Estimates, from a fitted model

For each compound: ML-estimated band gap [electronvolts]; ML-estimated volume per atom [Å³]
Dy0.2Tb1.8B3HO8, 6.2, 10.13
BaCa0.12Cd1.88As2, 0.65, 26.9
Sr3Gd2P4S16, 3.3, 23.7
triclinic H4SnO4 (space group P-1), 4.9, 8.84
BaLi2SiSe4, 3.2, 24.9
Dy8TaAlSn6O28, 4.9, 12.52
Cs8SiSb2P2, 1.1, 42.2
Na2Si1.8Ge0.2Cd3S8, 3.2, 23.3
NbCuAg2Se4, 2.0, 25.8
K2SnTe0.75O2.25, 2.2, 23.7
orthorhombic Pd4SeF6 (space group Imm2), 1.8, 14.33
MnTl2GeSe4, 1.5, 27.2
Cs2TeWO6, 3.8, 18.96
P2S1.5O1.5, 3.5, 20.4
In1.7Sb0.3TeO6, 3.6, 12.17
Ca3Bi2Se6, 0.9, 27.5
Cu2SnSbSe4, 1.0, 24.6
Sr0.48Ca0.52Yb2O4, 4.4, 13.77
InNaSe1.84S0.16, 2.6, 24.1
As1.4P0.6O3, 4.5, 15.27
rhombohedral TlNdO2 (space group R-3m), 2.7, 18.29
Cs2MnSn3O8, 2.6, 17.07
SmYO3, 5.4, 14.46
As2O11PbTa2, 3.6, 14.51